Machine-learning estimates, not calculations

Task: estimate the ML-predicted r²SCAN+rVV10 result for a hexagonal LiPd(10-10)/tetragonal YB4(100) junction.
Answer: work of interfacial separation 3.22 J/m²

Task: estimate the ML-predicted r²SCAN+rVV10 result for an orthorhombic BaPd(010)/cubic AlSb(110) junction (remark: this method failed a lab check: work of separation).
Answer: work of interfacial separation 1.01 J/m²

Task: estimate the ML-predicted r²SCAN+rVV10 result for P4/mbm Ta3B2(110) on P63/mmc ScAl3C3(0001) (remark: this method failed a lab check: work of separation).
Answer: work of interfacial separation 2.83 J/m²

Task: estimate the ML-predicted r²SCAN+rVV10 result for In(101) on a Ti-terminated Ti2GaC(0001) (211 MAX structure) substrate (remark: this method has passed no lab check, and failed one on pairs that react).
Answer: work of separation (WoS) 3.19 J/m²

Q: What does ML-predicted r²SCAN+rVV10 give for a hexagonal NbGe2(0001)/hexagonal LiNbO2(0001) junction (remark: this method failed a lab check: work of separation)?
A: The work of interfacial separation is 0.96 J/m².

Task: estimate the ML-predicted r²SCAN+rVV10 result for a cubic Mo3Ga(110)/cubic CuI(110) junction (remark: this method failed a lab check: work of separation).
Answer: work of interfacial separation 1.96 J/m²

Task: estimate the ML-predicted r²SCAN+rVV10 result for a cubic HfN(100)/hexagonal AuSn(10-11) junction.
Answer: work of interfacial separation 2.08 J/m²

Task: estimate the ML-predicted r²SCAN+rVV10 result for a cubic ThSe(100)/tetragonal LuPO4(110) junction (remark: this method failed a lab check: work of separation).
Answer: work of interfacial separation 0.78 J/m²

Task: estimate the ML-predicted r²SCAN+rVV10 result for Fd-3m LaMg2(111) on I-42d AgInSe2(103) (remark: this method failed a lab check: work of separation).
Answer: work of interfacial separation 2.31 J/m²

Q: What does ML-predicted r²SCAN+rVV10 give for Pm-3m NdHg(100) on Fm-3m Ca(110)?
A: The work of interfacial separation is 1.69 J/m².

Q: What does ML-predicted r²SCAN+rVV10 give for a tetragonal SrGa4(112)/cubic Cr(110) junction?
A: The work of interfacial separation is 2.5 J/m².

Task: estimate the ML-predicted r²SCAN+rVV10 result for a W(100) (Im-3m)/cubic BaO(100) junction (remark: this method failed a lab check: work of separation).
Answer: work of interfacial separation 1.52 J/m²